# Machine-learning estimates for possibly hypothetical materials (not calculations)

[ML-DFT-HSE06] Ga₂Se₅(110) slab (Pnnm), from the bulk band edges: E_vac − E_VBM = 5.86 eV
[ML-DFT-r2SCAN] ScCuS₂(011̄5) slab (R3̄m), from the bulk band edges: E_vac − E_VBM = 5.33 eV
[ML-r2SCAN+rVV10] Tl₂CS₃(111̄) slab (C2/c), from the bulk band edges: E_vac − E_VBM = 5.10 eV
[ML-DFT-HSE06] Zn3SeO6 (R-3), (0001) surface, from the bulk band edges: E_vac − E_VBM = 7.67 eV
[ML-r2SCAN+rVV10] CoHg₆H₂O₄N₂·2H₂O(010) slab (P1̄), from the bulk band edges: E_vac − E_VBM = 5.17 eV
[ML-DFT-HSE06] WCu₂O₆(001) slab (P2₁), from the bulk band edges: E_vac − E_VBM = 8.31 eV
[ML-DFT-r2SCAN] PuY₂Rb₃Se₆(100) slab (C2/m), from the bulk band edges: E_vac − E_VBM = 3.35 eV
[ML-DFT-r2SCAN] HfBa₃O₆(101̄) slab (P2₁/c), from the bulk band edges: E_vac − E_VBM = 4.49 eV
[ML-DFT-r2SCAN] LaScO3 (R-3), (0001) surface, from the bulk band edges: E_vac − E_VBM = 3.38 eV
[ML-r2SCAN+rVV10] CaTe(210) slab (F4̄3m), from the bulk band edges: E_vac − E_VBM = 5.93 eV
[ML-DFT-r2SCAN] PbSrO₃(110) slab (C222₁), from the bulk band edges: E_vac − E_VBM = 5.57 eV
[ML-r2SCAN+rVV10] Sr6Se5O (C2/m), (131) surface, from the bulk band edges: E_vac − E_VBM = 4.48 eV
[ML-DFT-HSE06] Bi3YTe6 (Cmc21), (110) surface, from the bulk band edges: E_vac − E_VBM = 5.29 eV
[ML-DFT-HSE06] Sn₂GeN₄(110) slab (Fd3̄m), from the bulk band edges: E_vac − E_VBM = 6.67 eV
[ML-r2SCAN+U] RhFeZnO₄(101) slab (Imma), from the bulk band edges: E_vac − E_VBM = 4.15 eV
[ML-r2SCAN+U] P₂CoO₆(113) slab (Amm2), from the bulk band edges: E_vac − E_VBM = 8.21 eV
[ML-DFT-HSE06] SbON (P21/c), (010) surface, from the bulk band edges: E_vac − E_VBM = 6.28 eV
[ML-DFT-HSE06] Ni₂BaF₈(100) slab (C2), from the bulk band edges: E_vac − E_VBM = 10.11 eV
[ML-DFT-r2SCAN] ZrHfSe₄(010) slab (Pmc2₁), from the bulk band edges: E_vac − E_VBM = 5.85 eV
[ML-DFT-HSE06] Sc2AlN3 (P-3m1), (10-12) surface, from the bulk band edges: E_vac − E_VBM = 4.27 eV
[ML-DFT-HSE06] GaBiO₃(0001) slab (R3m), from the bulk band edges: E_vac − E_VBM = 6.01 eV
[ML-DFT-r2SCAN] C₆H₆IN(202̄1) slab (P3₂), from the bulk band edges: E_vac − E_VBM = 5.71 eV
[ML-DFT-HSE06] CoSb₂O₆(101̄2) slab (P3̄1m), from the bulk band edges: E_vac − E_VBM = 8.33 eV
[ML-DFT-HSE06] C4H5N3I2 (P-1), (001) surface, from the bulk band edges: E_vac − E_VBM = 6.21 eV
[ML-DFT-HSE06] In₂Cd₃TlDyCl₁₂(311̄) slab (C2/m), from the bulk band edges (remark: 4f levels left out): E_vac − E_VBM = 6.78 eV
[ML-DFT-r2SCAN] Sr2Ge (Pnma), (100) surface, from the bulk band edges: E_vac − E_VBM = 2.24 eV
[ML-DFT-r2SCAN] C₂₈H₄₀O₂(011) slab (P1̄), from the bulk band edges: E_vac − E_VBM = 5.17 eV
[ML-DFT-HSE06] InBiCaBr₆(202̄1) slab (P3̄1c), from the bulk band edges: E_vac − E_VBM = 6.18 eV
[ML-DFT-r2SCAN] Si4NbO8 (C2/m), (010) surface, from the bulk band edges: E_vac − E_VBM = 4.95 eV
[ML-DFT-HSE06] Ca₂MgB₂O₆(011̄2) slab (R3̄m), from the bulk band edges: E_vac − E_VBM = 6.35 eV
[ML-DFT-r2SCAN] V₂SrKO₈(001) slab (Immm), from the bulk band edges: E_vac − E_VBM = 5.65 eV
[ML-DFT-HSE06] CsKNb2Tl4O8 (P212121), (001) surface, from the bulk band edges: E_vac − E_VBM = 5.30 eV